Cu2ZnSnSe4 (I-4), Ni on Zn's site | ML-r2SCAN with HSE06 band edges (remark: further charges may be stable) | acceptor ionization energy (0/−1): 0.78 eV
monoclinic Zn2SeS (Cm, monoclinic), sulfur antisite on the zinc site | ML-r2SCAN with HSE06 band edges (remark: further charges may be stable) | acceptor ionization energy (0/−1): 1.62 eV
orthorhombic Ba2CdBiSb (Cmc21, orthorhombic), potassium on the barium site | ML-HSE (remark: further charges may be stable) | acceptor ionization energy (0/−1): 0.00 eV
tetragonal Li2Cu2TiS4 (I-42m, tetragonal), chromium on the copper site | ML-r2SCAN+rVV10 with HSE06 band edges (remark: further charges may be stable) | acceptor ionization energy (0/−1): 2.50 eV